Compound & Space group & Functional & Universal anisotropy index \\
\hline
Nb$_2$GeRh & P4/mmm & ML-r2SCAN meta-GGA & 2.70 \\